In0.75Al0.25P/In0.5Ga0.5As0.375P0.625 on Ge(110); ML-HSE06 + spin-orbit coupling (remark: this method failed a lab check); valence band step from In0.5Ga0.5As0.375P0.625 to In0.75Al0.25P -0.30 eV
Ba4Ta2O9 (space group P63/m), V_O; ML-DD-RSH-CAM (remark: further charges may be stable); (1+/0) thermodynamic transition level above the valence band edge 5.02 eV
Sr2Pb3O8 (space group R-3m); ML-r²SCAN; electronic dielectric permittivity εel (r2SCAN meta-GGA) 4.30
Fe (110)/Ti2N (110) (anti-rutile structure) interface; ML-r2SCAN+rVV10 (remark: this method failed a lab check); interfacial work of separation 3.57 J m-2
SbBi2 (space group C2/m); ML-r2SCAN+rVV10 (remark: without LO-TO splitting); maximum zone-center phonon frequency (no LO-TO splitting) 141 cm⁻¹
La2MgSc2AgPd10 (space group P1); ML-GGA-PBEsol; room-temperature resistivity 18.0 μΩ·cm
amorphous Ge14Se52S23Te11; ML-r2SCAN+rVV10 (remark: a learned potential made the glass); density (d) 3.96 g/cm^3
MgCoGa2 (space group Pnma), (101) surface; an ML model of the study of adsorption in HSE06 (starting from r2SCAN's structures); ΔE_S* (HSE06) -1.90 eV
MgMn2 (space group P63/mmc), (10-10) facet; ML-r²SCAN; work function φ 3.70 eV
(H3O)2MgZr2(SeO4)6·2H2O (space group P1), Mg/Zr site exchange, charge: 0; ML-r2SCAN+rVV10; E_f (close antisite pair) 0.58 eV
Hg0.0625Zn0.1875Mg0.75S0.625Te0.375/InAsSb (18.75% Sb) interface (substrate: InP(001)); ML-HSE06 + spin-orbit coupling (remark: this method failed a lab check); valence band step from InAs0.8125Sb0.1875 to Hg0.0625Zn0.1875Mg0.75S0.625Te0.375 -1.15 eV
amorphous As51Ge9Sb40; ML-r2SCAN+D3 (remark: a learned potential made the glass); formation energy E_f 0.01 eV per atom